To the reader: each result here is what a machine-learned model estimates the named functional would give, not a calculation or measurement. Some random noise has been added.

Entry for the cadmium-aluminum pair (Cd_Si–Alᵢ) in Si-I: ML-DFT-HSE06 Eb (energy released on pairing) for neutral pair from neutral constituents = 2.1 eV.
The interfacial dopant segregation energy that ML-DFT-r2SCAN assigns to an interstitial vanadium atom at an interface site in the Ti3Ga (relaxed from COD 1523233)/Si(111) stack (remark: an idealized interface) is about -2.9 eV.
The ML-DFT-HSE06 binding energy (positive if they attract) (between neutral defects) for Sc on In's site next to interstitial Hf in zinc-blende InP (F-43m) is about 0.6 eV.
For Cl on O's site next to Pd on Be's site in wurtzite BeO (P63mc), ML-DFT-HSE06 gives the complex binding energy (positive = bound) for neutral pair from neutral constituents as 2.1 eV.
If ML-DFT-HSE06 is used for P on Ge's site next to interstitial N in zinc-blende SiGe (F-43m, an ordered alloy), the resulting binding energy Eb (neutral pair from neutral constituents, positive if bound) is 1.29 eV.
At the ML-r2SCAN+rVV10 level, the interfacial work of separation (both surfaces relaxed, impurity retained by the one that binds it more strongly) for CuAl2-structured Ni2B(112) coated with Au(001), with an amount of C equivalent to 0.40 ML at the boundary (remark: this method has passed no lab check, and failed one on pairs that react) is 2.2 J m⁻².
The ML-DFT-HSE06 E$_{bind}$ (neutral pair from neutral constituents, positive means attraction) for the (Pt$_{\mathrm{i}}$–Sc$_{\mathrm{i}}$) defect complex in 2H-WSe$_{2}$ (P6$_{3}$/mmc, #194) is 0.53 eV.
Going by ML-DFT-HSE06, the total binding energy (energy released on assembling the neutral cluster from isolated neutral defects) for a vacancy decorated with one Sn and one Ge on adjacent substitutional sites in silicon-I should be 1.9 eV.
Evaluating the interface segregation energy for one Sc atom in an interstitial position at the boundary between Si(111) and a film of Pt2Si (remark: an idealized interface) with ML-DFT-r2SCAN gives about -2.38 eV.
For the separation energy per unit area (after relaxation, impurity kept on the side that minimizes the energy) for the Cu(001)/CrB-structured TaB(111) interface with 11.7 atoms of S per square nanometre (remark: not checked against measurements), the ML-DFT-r2SCAN value is about 1.2 J m⁻².
In this work, the binding energy (positive if they attract) (between neutral defects) for Zn on the Be site paired with a missing Be atom in wurtzite BeO at the ML-DFT-HSE06 level is 1.67 eV.
The predicted binding energy for the Co adatom as a nearest neighbour of the Sc adatom in 1L-MoSe2 (remark: all defects neutral), using ML-DFT-HSE06, is about 2.20 eV.
At the ML-DFT-r2SCAN level, the segregation energy for the Zn-on-Si substitution at the interface between Cr3Si and Si(110) (remark: an idealized interface) is about -2.5 eV.
For a system consisting of Li on Si(001) with one Co atom in an interstitial position at the interface (remark: an idealized interface), the ML-DFT-r2SCAN bulk-to-interface transfer energy (dopant energy at the best interface site minus that in the semiconductor) is -1.1 eV.
ML-DFT-r2SCAN puts the minimum segregation energy (interface minus semiconductor interior, at the most favourable site) for the CoSi/SiGe(001) heterointerface hosting one F atom in an interstitial position (remark: an idealized interface) at about -1.0 eV.
Density functional theory with ML-DFT-HSE06 puts the complex binding energy for neutral pair from neutral constituents (energy released on pairing) for a pair made of substitutional S on the As site and substitutional Ti on the Ga site in cubic gallium(III) arsenide at 0.73 eV.
The table lists the ML-DFT-r2SCAN bulk-to-interface transfer energy (dopant energy at the best interface site minus that in the semiconductor) for interstitial B at an interface site in the TiSi (FeB type)/SiGe(001) stack (remark: an idealized interface) as -4.0 eV.
